Estimates for ideal, clean interfaces

Q: What does ML-predicted r2SCAN+rVV10 give for P6/mmm ThNi2(10-10) on Fm-3m Al(110)?
A: The work of separation is 4.54 J/m².

Q: What does ML-predicted r2SCAN+rVV10 give for a film of Pt<sub>3</sub>Sn(111) on Y-terminated YB<sub>2</sub>(0001) (remark: this method has passed no lab check, and failed one on pairs that react)?
A: The work of separation is 3.78 J/m².

Task: estimate the ML-predicted r2SCAN+rVV10 result for tetragonal Mn<sub>3</sub>Ga(001)/cubic Na(100).
Answer: work of separation 1.1 J/m²

Task: estimate the ML-predicted r2SCAN+rVV10 result for Fm-3m LuS(100) on P63/mmc TiSe(10-10).
Answer: work of separation 0.81 J/m²

Task: estimate the ML-predicted r2SCAN+rVV10 result for a film of V(110) on rutile-structured GeO<sub>2</sub>(100) (remark: this method failed a lab check: a work of adhesion's change between two substrates).
Answer: work of separation 4.97 J/m²

Q: What does ML-predicted r2SCAN+rVV10 give for orthorhombic ZnAs(010)/rhombohedral KLaO<sub>2</sub>(10-14)?
A: The work of separation is 0.83 J/m².

Q: What does ML-predicted r2SCAN+rVV10 give for orthorhombic Mo<sub>2</sub>C(010)/trigonal AlPO<sub>4</sub>(10-10) (remark: this method failed a lab check: work of separation)?
A: The work of separation is 1.5 J/m².

Q: What does ML-predicted r2SCAN+rVV10 give for orthorhombic ZrSi<sub>2</sub>(021)/cubic YbHg(110)?
A: The work of separation is 2.11 J/m².

Q: What does ML-predicted r2SCAN+rVV10 give for P63/mmc NiSb(0001) on Cmcm TlI(010) (remark: this method failed a lab check: work of separation)?
A: The work of separation is 1.17 J/m².

Task: estimate the ML-predicted r2SCAN+rVV10 result for cubic Sr<sub>3</sub>SnO(100)/cubic MgAu(100).
Answer: work of separation 1.74 J/m²

Q: What does ML-predicted r2SCAN+rVV10 give for a film of K(110) on ZnGa<sub>2</sub>O<sub>4</sub>(001) (remark: this method failed a lab check: a work of adhesion's change between two substrates)?
A: The work of separation is 1.09 J/m².

Task: estimate the ML-predicted r2SCAN+rVV10 result for orthorhombic Ag<sub>3</sub>PS<sub>4</sub>(010)/hexagonal Si<sub>3</sub>N<sub>4</sub>(0001).
Answer: work of separation 1.37 J/m²

Task: estimate the ML-predicted r2SCAN+rVV10 result for a film of Ca(001) on BeO(11−20) (remark: this method failed a lab check: a work of adhesion's change between two substrates).
Answer: work of separation 0.52 J/m²

Q: What does ML-predicted r2SCAN+rVV10 give for R3c BiFeO3(11-20) on F-43m BP(110)?
A: The work of separation is 2.29 J/m².

Q: What does ML-predicted r2SCAN+rVV10 give for cubic TiTc(100)/orthorhombic Y<sub>4</sub>C<sub>5</sub>(100)?
A: The work of separation is 2.36 J/m².

Q: What does ML-predicted r2SCAN+rVV10 give for Ir(111) on SnO2(100) (rutile structure) (remark: this method failed a lab check: a work of adhesion's change between two substrates)?
A: The work of separation is 1.58 J/m².

Task: estimate the ML-predicted r2SCAN+rVV10 result for hexagonal PtSb(10-11)/tetragonal Cu<sub>2</sub>ZnSiTe<sub>4</sub>(001) (remark: this method failed a lab check: work of separation).
Answer: work of separation 1.18 J/m²

Task: estimate the ML-predicted r2SCAN+rVV10 result for cubic Ti<sub>3</sub>AlN(111)/cubic Na(110).
Answer: work of separation 1.25 J/m²

Task: estimate the ML-predicted r2SCAN+rVV10 result for orthorhombic ZrSi(010)/hexagonal MgTe(10-10) (remark: this method failed a lab check: work of separation).
Answer: work of separation 0.74 J/m²

Task: estimate the ML-predicted r2SCAN+rVV10 result for Pmmn Cu3Al(100) on R-3m PdCoO2(01-12).
Answer: work of separation 2.33 J/m²

Task: estimate the ML-predicted r2SCAN+rVV10 result for cubic ScAl<sub>3</sub>(111)/rhombohedral CdCl<sub>2</sub>(0001) (remark: this method failed a lab check: work of separation).
Answer: work of separation 0.27 J/m²

Q: What does ML-predicted r2SCAN+rVV10 give for Pm-3m TbHg(100) on P-3m1 Er2O2Se(01-11) (remark: this method failed a lab check: work of separation)?
A: The work of separation is 1.89 J/m².

Q: What does ML-predicted r2SCAN+rVV10 give for Fm-3m LaMg3(111) on Fd-3m LaMg2(100)?
A: The work of separation is 1.82 J/m².

Task: estimate the ML-predicted r2SCAN+rVV10 result for P4/nmm ZrSiS(001) on C2/m CoGe(100).
Answer: work of separation 0.99 J/m²